Machine-learning estimates, not calculations

ML-predicted r2SCAN+rVV10 predicts that P63/mmc Dy(0001) on R-3m Pt2Te3(0001) has a work of separation of 2.13 J/m².
ML-predicted r2SCAN+rVV10 gives the cubic Laves phase LuIr2(100)/orthorhombic Sr2Si(001) interface (remark: this method failed a lab check: work of separation) a work of separation of 2.63 J/m².
ML-predicted r2SCAN+rVV10 gives the orthorhombic LaScO3(001)/orthorhombic GdScO3(001) interface a work of separation of 3.25 J/m².
ML-predicted r2SCAN+rVV10 predicts that the D8m W5Si3(101)/B2 YbIn(111) interface has a work of separation of 2.78 J/m².